Estimates, from a fitted model

Columns: ML-estimated enthalpy of formation from the elements [eV per atom]; ML-estimated bulk modulus B [GPa]; ML-estimated point of fusion [K]; ML-estimated coefficient of linear thermal expansion [10⁻⁶/K]
CdHBrO | -1.2 40.1 876 18.3
Pt0.768Ni0.192FeS3 | -0.50 73 1196 11.5
Si2Ge3C | 0.08 107 1245 4.8
CsSiN2 | -0.9 66 1439 15.0
La0.05Ce0.95Te1.95 | -1.5 58 1757 15.5
H14N7Na3Sr2 | -0.45 23.2 639 21.4
NiH2Br2O | -0.9 20.4 667 23.1